A fitted model's guesses (not simulated directly).

Q: What does ML-r2SCAN+rVV10 give for amorphous Zr59Ti35Sc6 oxide (remark: a learned potential made the glass)?
A: The density is 4.92 g/cm³.

Task: estimate the ML-DFT (r2SCAN) result for a-Hf42C22N13H23 (ρ = 2.408 g/cm³) (remark: a learned potential made the glass).
Answer: static dielectric constant 16.7

Task: estimate the ML-DFT (r2SCAN) result for Y3BC9Se27O8F24 (space group P-1, no. 2).
Answer: hole mass 5.2 m_e

Q: What does ML-DFT (r2SCAN) give for a neutral Ga vacancy in BaMgPt2Ga (space group I-4m2) (Ga-rich)?
A: The formation energy is 1.71 eV.

Task: estimate the ML-DFT (r2SCAN) result for largely disordered Tc3W/HfSiO4 (remark: a learned potential made the glass; this method failed a lab check).
Answer: effective work function 4.41 eV

Q: What does ML-DFT (r2SCAN) give for amorphous Si82Al18 oxynitride with 71% N (remark: a learned potential made the glass)?
A: The static dielectric constant is 7.9.

Q: What does ML-r2SCAN+rVV10 give for the (10-14) surface of Sr40Te7Se32S (space group R-3m)?
A: The surface energy is 0.57 J/m².

Q: What does an ML model of the study of a defect (r2SCAN, against HSE06's band edges) give for a Cu interstitial defect in HgGa4Sb4Te (space group R3m, no. 160) (remark: further charges may be stable)?
A: The defect's formation energy in mid-gap, under the growth that favours it is 1.08 eV.

Task: estimate the ML-r2SCAN+rVV10 result for the Sb(01-12)/1L-WSe2 junction.
Answer: unrelaxed work of separation 0.35 J/m²

Q: What does ML-r2SCAN+rVV10 with HSE06 band edges give for NiAl(110) deposited on LaInO3(001)?
A: The electron barrier is 1.27 eV.

Task: estimate the ML-hybrid DFT (HSE06) result for La4PoTe3Cl4 (space group R-3m).
Answer: estimated band gap 1.93 eV

Q: What does ML-DFT (r2SCAN) give for Ga2Ge3Ir12Ru18 (space group P4/mbm, no. 127)?
A: The formation energy is -0.08 eV per atom.

Task: estimate the ML-hybrid DFT (HSE06) result for FrRb3Dy4Mo8O32 (space group P1, no. 1).
Answer: electronic permittivity 3.07

Q: What does ML-r2SCAN and r2SCAN+rVV10 give for Pb8SeS7O8 (space group C2/m, no. 12)?
A: The static dielectric constant is 43.9.

Task: estimate the ML-DFT (r2SCAN) result for NaLi8NSe3 (space group Pm-3m).
Answer: hole mass 1.32 m_e

Task: estimate the ML-r2SCAN, quasi-harmonic to first order result for Ag3SeF (space group P63/mmc).
Answer: mean linear thermal expansion at 300 K by r2SCAN 23.3 10⁻⁶/K

Task: estimate the ML-r2SCAN+rVV10 with HSE06 band edges result for CaPdF6(01-12) (R-3)/SnS(100) (Pnma), coincidence cell 2.
Answer: valence offset (film less substrate) -3.52 eV

Task: estimate the ML-DFT (r2SCAN) result for a-Ti0.86Mg0.14O0.969N0.594 (remark: a learned potential made the glass).
Answer: formation energy -1.95 eV/atom

Task: estimate the ML-HSE06+SOC result for GaAs0.6875P0.3125/Si0.5Ge0.5 on GaAs(001) (remark: this method failed a lab check).
Answer: hole barrier from the first layer into the second -0.27 eV

Q: What does ML-hybrid DFT (HSE06) give for F substituting for O in Zn3Hg3B2O9 (space group R-3m, no. 166) (remark: further charges may be stable)?
A: The transition level above valence band (+1/0) is 2.32 eV.

Task: estimate the ML-DFT (r2SCAN) result for Mg and Zn on each other's sites in MgZn4InGaO8 (space group R3m) (charge: 0).
Answer: energy to exchange two nearby atoms -0.26 eV

Task: estimate the ML-r2SCAN+rVV10 result for S and Sc on each other's sites in ScAsS (space group P2_1/m, no. 11) (charge: 0).
Answer: energy to exchange two nearby atoms 6.32 eV

Q: What does ML-DFT (r2SCAN) give for Mg3Pd2AuAl3 (space group P-62m, no. 189)?
A: The plasma frequency is 5.56 eV.

Task: estimate the ML-DFT-PBEsol result for Os2SnB (space group Pmmn).
Answer: formation energy 0.03 eV per atom

Task: estimate the ML-DFT (r2SCAN) result for Ba4Zn3Ga3Au2 (space group Fmmm, no. 69).
Answer: shear modulus 14.2 GPa

Task: estimate the ML-r2SCAN+rVV10 result for a-Si0.64Sc0.28Al0.08O0.987N0.555 (remark: a learned potential made the glass).
Answer: density 3.02 g/cm³

Task: estimate the ML-DFT (r2SCAN) result for Li2Mg12ScAlO16 (space group R-3m).
Answer: formation energy -3.00 eV per atom

Q: What does ML-DFT (r2SCAN) give for Ag2Au3Sb2 (space group C2/m, no. 12)?
A: The formation energy is 0.05 eV per atom.

Task: estimate the ML-r2SCAN+rVV10 result for KTlPb2Cl6 (space group R3, no. 146) (remark: without LO-TO splitting).
Answer: highest zone-center phonon frequency 216 cm⁻¹

Q: What does ML-DFT (r2SCAN) give for a neutral Zr vacancy in Zr2Ni2Mn (space group P4/mbm) (Zr-rich)?
A: The formation energy is 3.53 eV.

Task: estimate the ML-r2SCANh result for Li6Hf2O7 (space group C2/c, no. 15).
Answer: estimated band gap 5.80 eV

Q: What does ML-hybrid DFT (HSE06) give for O vacancy in La5CoRe3O16 (space group C2221) (remark: further charges may be stable)?
A: The transition level above valence band (0/-1) is 1.20 eV.